We used a machine-learned model to estimate what the named method would give for every value below; these are not calculations or measurements. Some random noise has been added.

Property: complex binding energy (energy released on pairing) for neutral defects; system: a Sr_Si-Li_i pair in 3C-SiC (F-43m); ML-estimated HSE06 hybrid DFT value: about 1.9 eV.
Evaluating the pair binding energy for one Ni atom in place of a host W atom paired with a single S adatom at nearest-neighbour distance in 1L WSe2 (remark: all defects neutral) with ML-estimated HSE06 hybrid DFT gives 1.1 eV.
For reference, the ML-estimated HSE06 hybrid DFT association energy for neutral pair from neutral constituents (energy released on pairing) for a Vac_O-C_i pair in tetragonal tin(II) oxide is 1.8 eV.
Modelling Ge on Si's site next to interstitial Al in ZrSiO4 (I41/amd) with ML-estimated HSE06 hybrid DFT, one finds that the binding energy (positive if they attract) (between neutral defects) is 1.0 eV.
The ML-estimated HSE06 hybrid DFT prediction for the binding energy (positive if they attract) (between neutral defects) of Na in an interstitial position adjacent to Si-site Ni (Na_{i}–Ni_{Si}) in 4H-silicon carbide is 3.3 eV.
